Surrogate-model predictions for materials that may not exist.

Calculations on AsIrRu6Pt2W [Pnma, #62] with ML-r²SCAN yield a formation enthalpy of -0.10 eV/atom. Calculations on CsGdSe4 [P4/nbm, #125] with ML-r2SCAN+rVV10 and PBEsol yield an electronic dielectric constant of 7.94. Calculations on a BaNi gate electrode on a-ZrO2 with ML-r²SCAN (remark: a learned potential made the glass; this method failed a lab check) yield a Φm,eff of 3.56 eV. With ML-r2SCAN with HSE06's shift, we obtain for melt-quenched amorphous La2O3–Nb2O5 (55 mol% La2O3, 45 mol% Nb2O5) (remark: a learned potential made the glass; this method failed a lab check) a predicted Tauc gap of 4.68 eV.